Calculated results with some random noise added

| Compound | Space group | Case | Theory | Remark | Result |
|---|---|---|---|---|---|
| 4H-SiC | P6₃mc | Ge–As defect pair (Ge_Si–As_Si) | approximate HSE | - | binding energy for Fermi level at the valence band maximum (energy released on pairing) 0.24 eV |
| corundum (Al₂O₃) | - | C–C defect pair (C_O–C_O) | approximate HSE | a level of C_O–C_O may be missing | binding energy for C_O⁰ + C_O⁺² -> (C_O–C_O)⁺² (energy released on pairing) 5.92 eV |
| monoclinic ordered Hf₀.₅Zr₀.₅O₂ | Pc | W–Sr defect pair (W_Hf–Sr_Hf), atomically ordered alloy | approximate HSE | - | binding energy for Sr_Hf⁻² + W_Hf⁺¹ -> (Sr_Hf–W_Hf)⁻¹ (energy released on pairing) 0.8 eV |
| HfO2 | Pca21 | Al on Hf's site next to F on O's site | approximate HSE | the host may rearrange around Al_Hf–F_O(+2) | trap level Et − Ev (+2/+1) -0.37 eV |
| beta-Ga2O3 | C2/m | Be on Ga's site next to interstitial Ga | approximate HSE | Be_Ga–Ga_i(+2) has rearranged away from the named sites | binding energy for Be_Ga⁻¹ + Gaᵢ⁺³ -> (Be_Ga–Gaᵢ)⁺² (energy released on pairing) 3.28 eV |
| Si | - | interstitial vanadium diffusion, doubly positive, unpaired electrons: 3 | approximate HSE | - | 3D migration energy barrier Em 1.86 eV |
| monoclinic ZrO₂ | - | O–Cl defect pair (Oᵢ–Cl_O) | approximate HSE | - | binding energy for Cl_O⁺¹ + Oᵢ⁰ -> (Cl_O–Oᵢ)⁺¹ (energy released on pairing) 0.4 eV |
| diamond (C) | - | Mg–Al defect pair (Mg_C–Al_C) | approximate HSE | - | trap level Et − Ev (0/-1) 1.66 eV |
| alpha-quartz GeO₂ | - | N–N defect pair (N_O–N_O) | approximate HSE | the host may rearrange around N_O–N_O(+2) | trap level Et − Ev (+2/+1) 1.44 eV |
| AlN | - | Zr–Zn defect pair (Zr_Al–Zn_Al) | approximate HSE | - | trap level Et − Ev (+1/0) 0.83 eV |
| cubic Y2O3 | Ia-3 | Zr on Y's site next to interstitial O | approximate HSE | - | binding energy for Fermi level at the conduction band minimum (energy released on pairing) -0.55 eV |
| monoclinic InGaZnO₄ | P2/m | interstitial Zr diffusion, ordered crystalline, net charge +4 | approximate HSE | In r2SCAN a form with the displaced host atom further from the guest, or the host further rearranged, lies up to 0.9 eV below the lowest compact form | migration energy along [0 1 0] 1.63 eV |
| GaN | - | F–Zn defect pair (Fᵢ–Zn_Ga) | approximate HSE | Zn_Ga–F_i can rearrange into a lower defect; F_i can rearrange into a lower defect | binding energy for Zn_Ga⁻¹ + Fᵢ⁻¹ -> (Zn_Ga–Fᵢ)⁻² (energy released on pairing) -0.4 eV |